Estimates, from a fitted model

ML-estimated formation enthalpy [eV/atom]
CoOF is -1.60
CeSi$_2$O$_6$ is -3.31
Ti-Sn compound Ti$_4$Sn is -0.30
I3K3O11Ti is -1.41
Ni2TiLa (Fm-3m) is -0.31
KCrF4 is -3.09
Ho4Bi3 is -0.92
silver antimonide (AgSb$_2$) (Pa-3) is 0.01
FeCo$_3$I$_2$Br$_6$ is -0.60
EuFO is -3.81
manganese(II) hydride (P4$_2$/mnm, No. 136) is -0.12
holmium strontium germanide (Ho$_2$SrGe$_4$) is -0.78
Ce-Ta compound Ce$_{0.29}$Ta$_{0.71}$ is -0.01
iridium antimonide (IrSb) is -0.33
Mn3Se is -0.31
terbium telluride (TbTe$_{12}$) is -0.24